Wherever a method is named below, the value is a machine-learned estimate of what it would give, not a calculation or measurement. Some random noise has been added.

For the NbNi3 (relaxed from COD 1522733)/Si(001) interface with Zn on the Si sublattice (remark: an idealized interface), the interfacial segregation energy (energy at the preferred interface site, taking the semiconductor interior as zero) expected from ML-r2SCAN meta-GGA is -1.6 eV.
ML-r2SCAN meta-GGA puts the segregation energy per dopant atom for the F_i defect at the Ge(001) face beneath a layer of a-Lu0.8Nb0.2O1.7 (remark: an idealized interface; a learned potential made the glass) at -1.7 eV.
The short answer is that the ML-HSE06 hybrid DFT total binding energy (neutral cluster relative to all its separate neutral parts, positive if bound) for the In3SnV complex in diamond cubic Si (Fd-3m) is about 5.9 eV.
What does ML-r2SCAN meta-GGA give for the dopant segregation energy (best interface site relative to the semiconductor interior, negative if the interface is preferred) of N at a site normally held by Si at the plane of contact between Cd (hcp) and Si(110) (remark: an idealized interface)? -2.2 eV.
The entry for a layer of In(101) on a substrate of HfC(001) (rock salt type) with S impurities at 5.1e14 cm⁻² sandwiched between them (remark: this method has passed no lab check, and failed one on pairs that react) records the ML-r2SCAN+rVV10 film-substrate work of separation (including relaxation, with the impurity remaining on the surface where it is more stable) as 0.6 J/m2.
If you need the relaxed interfacial work of separation for GeO2(110) (rutile structure) covered first with an amount of H equivalent to 0.25 ML and then with Os(0001) (remark: not checked against measurements), ML-r2SCAN meta-GGA gives 0.1 J/m2.
The bulk-to-interface segregation energy that ML-r2SCAN meta-GGA assigns to the a-Zr0.9Y0.1O1.95/Si(001) interface with an interstitial Cl atom (remark: an idealized interface; a learned potential made the glass) is about -2.6 eV.
Next is interstitial Na next to interstitial vanadium in bixbyite In2O3 (Ia-3), where ML-HSE06 hybrid DFT puts the binding energy (positive if they attract) (between neutral defects) at 0.0 eV.
This section concerns Nb on Ge's site next to interstitial B in diamond-cubic Ge (Fd-3m), whose binding energy for neutral pair from neutral constituents (energy cost of separating the pair) in ML-HSE06 hybrid DFT is about 1.9 eV.
ML-HSE06 hybrid DFT puts the binding energy (positive if they attract) (between neutral defects) for the Co_C-F_i associate in carbon (C) (No. 227) at 2.2 eV.
For a complex of a substitutional tantalum impurity and a substitutional oxygen impurity (Ta$_{\mathrm{Si}}$–O$_{\mathrm{Si}}$) in Si-I, the complex binding energy for neutral pair from neutral constituents (energy released on pairing) at the ML-HSE06 hybrid DFT level of theory is about 2.91 eV.
Evaluating the neutral-interstitial binding energy for a vacancy with two As on neighbouring lattice sites in diamond-cubic germanium (Fd-3m, #227) with the Nb interstitial attached with ML-HSE06 hybrid DFT gives 2.4 eV.
With the ML-r2SCAN meta-GGA functional, the separation energy per unit area (after relaxation, impurity kept on the side that minimizes the energy) for the Ag(001)/Pd2Si(11-21) (Fe2P type) boundary decorated with C at 1/3 monolayer coverage (remark: not checked against measurements) works out to about 1.7 J/m2.
As for a vacancy of Ge next to interstitial Co in diamond-cubic Ge (Fd-3m), the complex binding energy for neutral defects (positive if bound) with ML-HSE06 hybrid DFT comes out at 3.5 eV.
The table lists the ML-HSE06 hybrid DFT binding energy (positive if they attract) (between neutral defects) for a nearest-neighbor Ta_Ge–Pt_i pair in zinc blende Si0.5Ge0.5 (F-43m, No. 216, chemically ordered alloy) as 2.7 eV.
